Machine-learning estimates for possibly hypothetical materials (not calculations):

Nb$_{19.8}$Ge$_{7.5}$Ti$_{2.7}$O$_{70}$ glass
functional: ML-r²SCAN+rVV10
remark: a learned potential made the glass
average cation CN: 5.17

Si$_{33.6}$Mg$_{5.5}$O$_{37.8}$N$_{23.2}$ glass
functional: ML-r²SCAN+rVV10
remark: a learned potential made the glass
average cation CN: 4.08

amorphous Ti56La44 oxide
functional: ML-r²SCAN+rVV10
remark: a learned potential made the glass
average cation CN: 6.40

Ga$_{17.3}$Nb$_{11.7}$Al$_{6.4}$O$_{64.7}$ glass
functional: ML-r²SCAN+rVV10
remark: a learned potential made the glass
average cation CN: 4.89

Zn$_{13.6}$Sn$_{13.3}$Zr$_{6.8}$Hf$_{4.2}$O$_{62.1}$ glass
functional: ML-r²SCAN+rVV10
remark: a learned potential made the glass
average cation CN: 5.50

Ta$_{33.4}$B$_{3.3}$O$_{12.7}$N$_{50.6}$ glass
functional: ML-r²SCAN+rVV10
remark: a learned potential made the glass
average cation CN: 5.16

Sc$_{27.6}$Mg$_{16.2}$O$_{53.4}$N$_{2.8}$ glass
functional: ML-r²SCAN+rVV10
remark: a learned potential made the glass
average cation CN: 5.35

Zn$_{19.7}$Ge$_{10.7}$In$_{7}$Si$_{3.7}$O$_{58.9}$ glass
functional: ML-r²SCAN+rVV10
remark: a learned potential made the glass
average cation CN: 4.52

Hf$_{10.8}$Lu$_{9.1}$Si$_{9.1}$Zr$_{5.9}$O$_{65.2}$ glass
functional: ML-r²SCAN+rVV10
remark: a learned potential made the glass
average cation CN: 5.68

In$_{23.9}$Si$_{13.4}$O$_{62.7}$ glass
functional: ML-r²SCAN+rVV10
remark: a learned potential made the glass
average cation CN: 5.03

Al$_{20}$Si$_{13.5}$Hf$_{5}$O$_{50.4}$N$_{11.1}$ glass
functional: ML-r²SCAN+rVV10
remark: a learned potential made the glass
average cation CN: 4.49

amorphous Y83K9Fe8 oxide
functional: ML-r²SCAN+rVV10
remark: a learned potential made the glass
average cation CN: 5.96

amorphous Si69B24Al7 oxynitride with 56% N
functional: ML-r²SCAN+rVV10
remark: a learned potential made the glass
average cation CN: 3.74

amorphous In65Sn18Ga17 oxide
functional: ML-r²SCAN+rVV10
remark: a learned potential made the glass
average cation CN: 5.53

amorphous Fe52Ga27Zr12Ti9 oxide
functional: ML-r²SCAN+rVV10
remark: a learned potential made the glass
average cation CN: 5.13

Nb$_{21.16}$Te$_{3.87}$Ti$_{3.87}$Si$_{0.89}$O$_{70.19}$ glass
functional: ML-r²SCAN+rVV10
remark: a learned potential made the glass
average cation CN: 5.31

Sn$_{13.4}$Al$_{12.3}$Ga$_{9.7}$In$_{1.9}$O$_{62.7}$ glass
functional: ML-r²SCAN+rVV10
remark: a learned potential made the glass
average cation CN: 5.17

Hf$_{16.5}$La$_{14.7}$Bi$_{5.5}$O$_{63.3}$ glass
functional: ML-r²SCAN+rVV10
remark: a learned potential made the glass
average cation CN: 6.29

Ti$_{16.3}$Te$_{9}$Hf$_{8}$O$_{66.7}$ glass
functional: ML-r²SCAN+rVV10
remark: a learned potential made the glass
average cation CN: 5.34

In$_{15.8}$Ge$_{15.8}$Sn$_{4.3}$O$_{64}$ glass
functional: ML-r²SCAN+rVV10
remark: a learned potential made the glass
average cation CN: 5.22

Zr$_{27.8}$Mg$_{8.3}$O$_{63.9}$ glass
functional: ML-r²SCAN+rVV10
remark: a learned potential made the glass
average cation CN: 6.15

amorphous Mg67Ge33 oxide
functional: ML-r²SCAN+rVV10
remark: a learned potential made the glass
average cation CN: 4.77

Si$_{33.2}$Zr$_{2.1}$O$_{53.1}$N$_{11.7}$ glass
functional: ML-r²SCAN+rVV10
remark: a learned potential made the glass
average cation CN: 4.05

amorphous Al49W35Zr11Mo5 oxide
functional: ML-r²SCAN+rVV10
remark: a learned potential made the glass
average cation CN: 4.90